A fitted model's guesses for known or invented materials (not calculations)

formula  method  remark  formation energy [eV/atom]
Mg$_{0.62}$Hf$_{0.38}$O$_{1.38}$ glass  ML-r²SCAN+rVV10  a learned potential made the glass  -3.29
Al$_{0.45}$Si$_{0.36}$Y$_{0.19}$O$_{1.68}$ glass  ML-r²SCAN+rVV10  a learned potential made the glass  -3.24
Ti$_{0.53}$Mo$_{0.44}$N$_{0.03}$ glass  ML-DFT-r2SCAN  a learned potential made the glass  0.05
amorphous Hf60Al34Si6 oxide  ML-r²SCAN+rVV10  a learned potential made the glass  -3.53